Typical value at room temperature, ML-estimated band gap of DyH<sub>4</sub>I<sub>2.4</sub>Br<sub>0.6</sub>O<sub>11</sub>: 3.41 electronvolts
# ML-estimated energy of formation of Ba<sub>3</sub>Nb<sub>4</sub>Si<sub>3</sub>O<sub>19</sub>: -3.1 eV atom⁻¹